Sn₀.₄Zn₀.₃₈Ge₀.₂₂ metallic glass by ML-r2SCAN with HSE06's shift (remark: a learned potential made the glass; this method failed a lab check) -> predicted Tauc optical gap 0.53 eV
amorphous bismuth aluminum barium oxynitride (Bi₀.₉Al₀.₀₇Ba₀.₀₃O₀.₃₈N₀.₇₃₇) by ML-r2SCAN with HSE06's shift (remark: a learned potential made the glass; this method failed a lab check) -> predicted Tauc optical gap 1.81 eV
a-Zn₀.₅Si₀.₂₅Ta₀.₂₅Ox by ML-r2SCAN with HSE06's shift (remark: a learned potential made the glass; this method failed a lab check) -> predicted Tauc optical gap 4.66 eV
a-Si₀.₅₇Y₀.₃₉B₀.₀₄Ox by ML-r2SCAN with HSE06's shift (remark: a learned potential made the glass; this method failed a lab check) -> predicted Tauc optical gap 6.45 eV
a-Si₀.₈₁Nb₀.₁₉Ox by ML-r2SCAN with HSE06's shift (remark: a learned potential made the glass; this method failed a lab check) -> predicted Tauc optical gap 5.03 eV
a-Zn₀.₇₂Hf₀.₂₄Zr₀.₀₄Ox by ML-r2SCAN with HSE06's shift (remark: a learned potential made the glass; this method failed a lab check) -> predicted Tauc optical gap 3.34 eV
amorphous Ba59Hf41 oxide by ML-r2SCAN with HSE06's shift (remark: a learned potential made the glass; this method failed a lab check) -> predicted Tauc optical gap 4.85 eV
amorphous Ge51Si6Se30Te13 by ML-r2SCAN with HSE06's shift (remark: a learned potential made the glass; this method failed a lab check) -> predicted Tauc optical gap 0.60 eV
a-Te₀.₇₉As₀.₂₁ by ML-r2SCAN with HSE06's shift (remark: a learned potential made the glass; this method failed a lab check) -> predicted Tauc optical gap 0.59 eV
a-P₀.₅S₀.₃₂Te₀.₁₈ by ML-r2SCAN with HSE06's shift (remark: a learned potential made the glass; this method failed a lab check) -> predicted Tauc optical gap 1.24 eV
a-Te₀.₆Ge₀.₂P₀.₁₃S₀.₀₇ by ML-r2SCAN with HSE06's shift (remark: a learned potential made the glass; this method failed a lab check) -> predicted Tauc optical gap 0.59 eV
amorphous silicon calcium oxynitride (Si₀.₈₆Ca₀.₁₄O₀.₇₀₉N₀.₇₆₈) by ML-r2SCAN with HSE06's shift (remark: a learned potential made the glass; this method failed a lab check) -> predicted Tauc optical gap 5.09 eV
a-Si₀.₆₅P₀.₂₅B₀.₁Ox by ML-r2SCAN with HSE06's shift (remark: a learned potential made the glass; this method failed a lab check) -> predicted Tauc optical gap 7.83 eV
a-Al₀.₅₂B₀.₃₉Si₀.₀₉Ox by ML-r2SCAN with HSE06's shift (remark: a learned potential made the glass; this method failed a lab check) -> predicted Tauc optical gap 6.59 eV
amorphous Sn44In41Fe15 oxide by ML-r2SCAN with HSE06's shift (remark: a learned potential made the glass; this method failed a lab check) -> predicted Tauc optical gap 2.34 eV
amorphous aluminum lanthanum oxynitride (Al₀.₅₃La₀.₄₇O₀.₀₅₁N₀.₉₆₆) by ML-r2SCAN with HSE06's shift (remark: a learned potential made the glass; this method failed a lab check) -> predicted Tauc optical gap 3.03 eV
a-La₀.₉₂Si₀.₀₈Ox by ML-r2SCAN with HSE06's shift (remark: a learned potential made the glass; this method failed a lab check) -> predicted Tauc optical gap 5.00 eV
a-Se₀.₉Ge₀.₀₅As₀.₀₅ by ML-r2SCAN with HSE06's shift (remark: a learned potential made the glass; this method failed a lab check) -> predicted Tauc optical gap 1.52 eV
a-Te₀.₈₉S₀.₁₁ by ML-r2SCAN with HSE06's shift (remark: a learned potential made the glass; this method failed a lab check) -> predicted Tauc optical gap 0.48 eV
a-In₀.₆Sn₀.₁₇Hf₀.₁₄Ti₀.₀₉Ox by ML-r2SCAN with HSE06's shift (remark: a learned potential made the glass; this method failed a lab check) -> predicted Tauc optical gap 2.89 eV
a-Na₀.₄₇Ge₀.₄₁Se₀.₁₂ by ML-r2SCAN with HSE06's shift (remark: a learned potential made the glass; this method failed a lab check) -> predicted Tauc optical gap 1.33 eV
a-B₀.₅₂Si₀.₁₈Al₀.₁₅Ca₀.₁₅Ox by ML-r2SCAN with HSE06's shift (remark: a learned potential made the glass; this method failed a lab check) -> predicted Tauc optical gap 7.13 eV
amorphous calcium boron silicon oxynitride (Ca₀.₅₅B₀.₂₈Si₀.₁₇O₀.₉₆₉N₀.₂₂₇) by ML-r2SCAN with HSE06's shift (remark: a learned potential made the glass; this method failed a lab check) -> predicted Tauc optical gap 4.99 eV
a-La₀.₇₁Ta₀.₂₉Ox by ML-r2SCAN with HSE06's shift (remark: a learned potential made the glass; this method failed a lab check) -> predicted Tauc optical gap 5.11 eV
amorphous silicon aluminum strontium boron oxynitride (Si₀.₆₄Al₀.₁₅Sr₀.₁₄B₀.₀₇O₀.₅₇N₀.₇₈₇) by ML-r2SCAN with HSE06's shift (remark: a learned potential made the glass; this method failed a lab check) -> predicted Tauc optical gap 4.82 eV
a-Ge₀.₆₁Y₀.₂₆B₀.₁₃Ox by ML-r2SCAN with HSE06's shift (remark: a learned potential made the glass; this method failed a lab check) -> predicted Tauc optical gap 4.87 eV
a-Te₀.₄₂Ge₀.₂₇As₀.₁₉Sb₀.₁₂ by ML-r2SCAN with HSE06's shift (remark: a learned potential made the glass; this method failed a lab check) -> predicted Tauc optical gap 0.52 eV
amorphous Zr47Ti33Si15Hf5 oxide by ML-r2SCAN with HSE06's shift (remark: a learned potential made the glass; this method failed a lab check) -> predicted Tauc optical gap 4.38 eV
a-Nb₀.₈₃Bi₀.₀₉Ge₀.₀₈Ox by ML-r2SCAN with HSE06's shift (remark: a learned potential made the glass; this method failed a lab check) -> predicted Tauc optical gap 4.10 eV
amorphous aluminum strontium oxynitride (Al₀.₅₈Sr₀.₄₂O₀.₅₁₆N₀.₅₁₆) by ML-r2SCAN with HSE06's shift (remark: a learned potential made the glass; this method failed a lab check) -> predicted Tauc optical gap 3.26 eV
a-Hf₀.₇₁Si₀.₂B₀.₀₉Ox by ML-r2SCAN with HSE06's shift (remark: a learned potential made the glass; this method failed a lab check) -> predicted Tauc optical gap 5.70 eV
amorphous zirconium aluminum hafnium oxynitride (Zr₀.₄₁Al₀.₃₁Hf₀.₂₈O₀.₃₉₅N₀.₉₆₇) by ML-r2SCAN with HSE06's shift (remark: a learned potential made the glass; this method failed a lab check) -> predicted Tauc optical gap 3.04 eV